Estimated by a model fitted to DFT

ML-predicted hybrid DFT (HSE06) run on baddeleyite-type HfO2, complex formed by Si incorporated on the Hf sublattice and B incorporated on the Hf sublattice finished: binding energy of the complex ((B_Hf-Si_Hf) (q = -3) formed from B_Hf (q = -1) + Si_Hf (q = -2), positive if bound) = 0.52 eV
surrogate DFT (r2SCAN) run on 4H-SiC, As hopping between interstitial positions, charge state 0 finished: migration barrier = 1.66 eV